Approximate values from a learned model for known or invented materials.

ML-r2SCAN+rVV10 run on RaPb4Se5 in Immm finished: electron effective mass m* = 0.23 m_e